# Approximate values from a learned model for known or invented materials (not simulated directly)

Compound	Symmetry	System	Functional	Ionization energy [eV]
RaRuO3	P2_1/m	(001) slab, from the bulk band edges	ML-HSE06	4.96